However they are worded, all statements below give machine-learned estimates of the named method's results, not calculations or measurements. Some random noise has been added.

Property: E$_{bind}$ for neutral defects (positive if bound); system: Ga on Si's site next to interstitial Au in diamond cubic Si (Fd-3m); surrogate hybrid DFT (HSE06) value: 1.0 eV.
What does surrogate DFT (r2SCAN) give for the segregation energy (final minus initial energy as the dopant leaves the semiconductor interior for the best interface site) of oxygen at an interstitial site at the interface of Si (111) with an overlayer of ReSi (remark: an idealized interface)? about 0.62 eV.
Our surrogate DFT (r2SCAN) estimate of the interfacial segregation energy (energy at the preferred interface site, taking the semiconductor interior as zero) for the PdCu/Ge (001) heterointerface hosting substitutional tellurium on the Ge site (remark: an idealized interface) is -2.1 eV.
Checked the surrogate hybrid DFT (HSE06) binding energy (positive if they attract) (between neutral defects) for a pair made of a Zn dopant on an Al site and a vanadium interstitial defect in θ-Al2O3 (C2/m) and got 6.0 eV.
Result for NiAl (110) on C40-type VSi₂ (112̄1) with titanium at 9.5 atoms per nm² where the two meet (remark: this method has passed no lab check, and failed one on pairs that react), surrogate r2SCAN+rVV10 level, relaxed film-substrate work of separation: about 3.55 J/m2.
Surrogate DFT (r2SCAN) predicts the solute segregation energy (energy with the dopant at its preferred interface site less that with it in the semiconductor) for an interface between a-La₀.₆Al₀.₄O₁.₅ and Ge (001) containing interstitial cobalt (remark: an idealized interface; a learned potential made the glass) to be -0.53 eV.
